Properties predicted by machine learning for real and hypothetical materials (not simulated directly).

When Ta2FeCoRh2Pt2 [P-4m2] is calculated with ML-DFT (r2SCAN), the spin polarization of the current is 2 %.
We ran ML-r2SCAN+rVV10 on AlCd5Ga5Te13Se [P21, monoclinic] and found that its elastic stiffness constant C33 is 56 GPa.
When I41/amd YSi2(001) on R-3 TiNb3O6(10-11) is calculated with ML-r2SCAN+rVV10, the d_min (film–substrate) is 1.7 angstrom.
When ZrAl8Co7Sn6 [I4/mmm, tetragonal] is calculated with ML-DFT (r2SCAN), the lowest free-carrier plasma energy is 1.9 eV.
When LaAl6In27Te3 [P4/mmm, tetragonal] is calculated with ML-DFT (r2SCAN), the real part ε_1 of the complex permittivity for 633 nm light is -31.
We ran ML-DFT (r2SCAN) on Ti3Cr3Zn2 [Pmmm] and found that its reflectivity at 633 nm is 53 %.
We ran ML-DFT (r2SCAN) on La7InCu4Ni2Ge8 [P1] and found that its magnitude of the spin polarisation of the Fermi-level density of states is 4 %.
When Cu2(OH)3Br [P21/m, monoclinic] (at 300 K) is calculated with ML-r2SCAN+rVV10, the lattice thermal diffusivity is 1.8 mm²/s.